crystal & symmetry & case & functional & depth of the defect's deepest level from the nearer band edge [eV] \\
\hline
orthorhombic Cu9Te4As3Se6S2 & Pmn21 & In substitutional on As (In_As) & ML-r2SCAN, against HSE06's band edges & 0.25 \\
GaAl3O6 & Pna21 & interstitial Au & ML-r2SCAN, against HSE06's band edges & 1.6 \\
LuTa3O9 & P21/m & interstitial H & ML-r2SCAN, against HSE06's band edges & 0.5 \\
rhombohedral BiCa2I & R-3m & H at an interstitial site (H_i) & ML-r2SCAN+rVV10, against HSE06's band edges & 0.5 \\
K2CuAs & Cmcm & Ni on Cu's site & ML-r2SCAN, against HSE06's band edges & 0.5 \\
K2AgSb & Cmcm & interstitial S & ML-r2SCAN, against HSE06's band edges & 0.5 \\
InAlO3 & R-3 & Cr on In's site & ML-r2SCAN, against HSE06's band edges & 1.5 \\
hexagonal MgTe (magnesium telluride) & P63mc & Na at an interstitial site (Na_i) & ML-r2SCAN+rVV10, against HSE06's band edges & 0.44 \\
monoclinic HgAg2SiSe3S & Cm & Mg at an interstitial site (Mg_i) & ML-r2SCAN+rVV10, against HSE06's band edges & 0.25 \\
orthorhombic Be2CdSe3 & Fdd2 & H at an interstitial site (H_i) & ML-r2SCAN, against HSE06's band edges & 1.4 \\
dmitryivanovite (monocalcium aluminate) & - & Be substitutional on Al (Be_Al) & ML-r2SCAN, against HSE06's band edges & 2.1 \\
RaB2O4 & Fd-3m & interstitial H & ML-r2SCAN, against HSE06's band edges & 2.1 \\